# Output of a DFT surrogate for possibly hypothetical materials (not simulated directly)

Calculations on Mg on Sr's site in Sr2MgWO6 (I4/m) (in the growth that favours it most) with ML-r²SCAN with HSE06 band edges (remark: further charges may be stable) yield a formation energy at the VBM for charge state 0 of 1.74 eV.